Estimated by a model fitted to DFT

Within ML-predicted r²SCAN+rVV10, Fm-3m YB12(111) on P63/mmc Re(0001) is found to have a work of separation of 6.24 J/m².

Within ML-predicted r²SCAN+rVV10, Nowotny–Juza lithium zinc nitride (110)/trirutile-type magnesium tantalate (100) is found to have a work of separation of 0.75 J/m².

Pm-3m TmTl(111) on Fd-3m ZrW2(111) was studied in ML-predicted r²SCAN+rVV10, where its work of separation equals 3.83 J/m².

body-centered cubic tantalum(100)/cubic lanthanum tristannide (111) was studied in ML-predicted r²SCAN+rVV10, where its work of separation equals 2.76 J/m².

the sodium oxide (111) (antifluorite structure)/yttrium(0001) interface was studied in ML-predicted r²SCAN+rVV10 (remark: this method failed a lab check: a work of adhesion's change between two substrates), where its work of separation equals 0.67 J/m².

rutile-type iridium oxide (101)/cubic yttrium monoselenide (100) was studied in ML-predicted r²SCAN+rVV10, where its work of separation equals 3.35 J/m².

cubic cobalt disilicide (111)/cubic zinc sulfide (111)A was studied in ML-predicted r²SCAN+rVV10 (remark: this method failed a lab check: work of separation), where its work of separation equals 1.1 J/m².

Within ML-predicted r²SCAN+rVV10, face-centered cubic platinum(111)/vacancy-ordered double perovskite cesium zirconium chloride (110) (remark: this method failed a lab check: work of separation) is found to have a work of separation of 0.43 J/m².

cubic FeCo(110)/tetragonal tantalum phosphide (103) was studied in ML-predicted r²SCAN+rVV10, where its work of separation equals 3.56 J/m².

trigonal BaMg$_2$Sb$_2$(0001)/rhombohedral Sb$_2$TeSe$_2$(0001) was studied in ML-predicted r²SCAN+rVV10, where its work of separation equals 0.38 J/m².

Within ML-predicted r²SCAN+rVV10, orthorhombic Cu$_3$Sn(021)/hexagonal magnesium diboride (0001) is found to have a work of separation of 2.86 J/m².

γ-Ni(111)/hexagonal tungsten disulfide (0001) was studied in ML-predicted r²SCAN+rVV10 (remark: this method failed a lab check: work of separation), where its work of separation equals 1.33 J/m².

Within ML-predicted r²SCAN+rVV10, tetragonal titanium hydride (112)/hexagonal BaAgP(0001) (remark: this method failed a lab check: work of separation) is found to have a work of separation of 0.69 J/m².

Within ML-predicted r²SCAN+rVV10, rhombohedral Ti$_8$C$_5$(01-12)/orthorhombic chrome carbide (001) is found to have a work of separation of 3.99 J/m².

Within ML-predicted r²SCAN+rVV10, cubic PdCu$_3$(110)/orthorhombic Rb$_2$PtS$_2$(013) (remark: this method failed a lab check: work of separation) is found to have a work of separation of 1.38 J/m².

Within ML-predicted r²SCAN+rVV10, orthorhombic calcium stannate (100)/monoclinic zirconium triselenide (001) is found to have a work of separation of 0.38 J/m².

the vanadium carbide (110) (rock salt structure)/aluminum(111) interface was studied in ML-predicted r²SCAN+rVV10 (remark: this method has passed no lab check, and failed one on pairs that react), where its work of separation equals 3.64 J/m².

cubic rubidium sulfide (111)/cubic hafnium oxide (111) was studied in ML-predicted r²SCAN+rVV10, where its work of separation equals 0.29 J/m².

monoclinic molybdenum dioxide (10-1)/hexagonal niobium nitride (10-10) was studied in ML-predicted r²SCAN+rVV10, where its work of separation equals 1.64 J/m².

Pnnm PtGe2(010) on I4/mcm Zr2Ni(211) was studied in ML-predicted r²SCAN+rVV10, where its work of separation equals 3.38 J/m².

Within ML-predicted r²SCAN+rVV10, Sc(0001) on MgWO4(−111) (wolframite structure) (remark: this method failed a lab check: a work of adhesion's change between two substrates) is found to have a work of separation of 3.11 J/m².

the tantalum(V) nitride (110) (pseudobrookite structure)/antimony(0001) interface was studied in ML-predicted r²SCAN+rVV10 (remark: this method failed its lab check), where its work of separation equals 0.48 J/m².

Within ML-predicted r²SCAN+rVV10, hexagonal zirconium(10-11)/B3 beryllium telluride (110) (remark: this method failed a lab check: work of separation) is found to have a work of separation of 1.84 J/m².

Within ML-predicted r²SCAN+rVV10, P42/nmc Nb4O5(101) on Im-3m Ta(110) is found to have a work of separation of 3.3 J/m².

hexagonal tantalum disilicide (0001)/monoclinic tantalum pentoxide (100) was studied in ML-predicted r²SCAN+rVV10 (remark: this method failed a lab check: work of separation), where its work of separation equals 1.66 J/m².

Within ML-predicted r²SCAN+rVV10, antifluorite dirhodium phosphide (100)/tetragonal tungsten monoboride (112) is found to have a work of separation of 4.85 J/m².

Within ML-predicted r²SCAN+rVV10, cubic actinium dihydride (111)/cubic ScPd$_3$(110) is found to have a work of separation of 2.63 J/m².

Within ML-predicted r²SCAN+rVV10, orthorhombic platinum monogermanide (001)/hexagonal yttrium disilicide (10-10) is found to have a work of separation of 2 J/m².

cubic Sc$_3$InN(110)/cubic praseodymium dihydride (110) was studied in ML-predicted r²SCAN+rVV10, where its work of separation equals 1.41 J/m².

rhombohedral RbErO$_2$(10-14)/orthorhombic tin sesquisulfide (101) was studied in ML-predicted r²SCAN+rVV10, where its work of separation equals 0.4 J/m².

Pnma SrNbO3(101) on C2/c NdB3O6(10-1) was studied in ML-predicted r²SCAN+rVV10 (remark: this method failed a lab check: work of separation), where its work of separation equals 1.54 J/m².

Within ML-predicted r²SCAN+rVV10, hexagonal Ru$_2$B$_3$(10-12)/B1 lithium fluoride (100) (remark: this method failed a lab check: work of separation) is found to have a work of separation of 0.67 J/m².